A fitted model's guesses for possibly hypothetical materials:

With ML-r2SCAN, we obtain for manganese monosilicide on top of zinc oxide (10-10) an interface energy per unit area of 2.05 J/m². Calculations on AlZrTaO6 (space group P321) with ML-DD-r2SCANH with spin-orbit coupling yield a predicted Eg of 6.18 eV. Calculations on Mg2ZnN2 (001) (space group P42/mbc) with ML-r2SCAN yield a surface formation energy of 1.09 J/m². Calculations on the GaAsSb (25% Sb)–gallium arsenide heterointerface, strained to InP (001) with ML-HSE06 + SOC (remark: this method failed a lab check) yield a CBO (GaAs relative to GaAs0.75Sb0.25) of -0.03 eV. Calculations on the cerium(001)/titanium monosilicide (210) (FeB type) interface with ML-r2SCAN+rVV10 (remark: this method failed a lab check) yield an ideal work of separation of 2.66 J/m². Calculations on AsMnS3 (space group Pnma) (300 K) with ML-r2SCAN+U yield an isotopically pure κph of 2.22 W/(m K). Calculations on NaScTi2O6 (space group R-3) with ML-r2SCAN yield a conduction-band effective mass of 5.1 m_0. With ML-PBEsol, we obtain for MgSc3Zn2Cd2 (311) (space group Pbcn) a surface formation energy of 1.28 J/m². With ML-r2SCAN, we obtain for Hf6Ti20FeC27 (space group Pm-3m) a G of 186 GPa. With ML-r2SCAN, we obtain for Ba2VO5 (space group Pnma) (remark: without LO-TO splitting) a highest phonon wavenumber at q = 0 (without LO–TO splitting) of 939 cm-1. With ML-r2SCAN, we obtain for YPt10Bi (space group Pmmm) a free-carrier plasma frequency of 4.22 eV. Calculations on non-crystalline S0.71In0.29 with ML-r2SCAN+rVV10 (remark: a learned potential made the glass) yield a per-atom formation energy of -0.42 eV per atom.